Ba3Ir2ZrO9 [P63/mmc] was studied in ML-r2SCAN, where its electron effective mass along c equals 3 m_0.